Within ML-r2SCAN+rVV10, triclinic O₁₂H₁₂F₆N₄Si [P1̄, No. 2] is found to have an incompressibility of 18.2 GPa.
Within an ML model of a dielectric-dependent hybrid + spin-orbit coupling, β-In0.25Ga1.75O3/β-AlGaO3 on β-Al0.5In0.25Ga1.25O3(001) (remark: this method failed a lab check) is found to have a valence band discontinuity ΔEv (positive if higher in β-In₀.₂₅Ga₁.₇₅O₃) of 0.09 eV.